Machine-learning estimates, not calculations

## wurtzite GaN, Re_Ga-Si_Ga complex
ML-estimated HSE06 results
binding energy for E_F pinned at the valence band's top: -1.47 eV

## sapphire (Al2O3), substitutional Li on the Al site paired with one Fe atom in place of a host Al atom at nearest-neighbour distance
surrogate HSE06 results
complex binding energy, Fe_Al(0) + Li_Al(-2) → Fe_Al–Li_Al(-2): 0.26 eV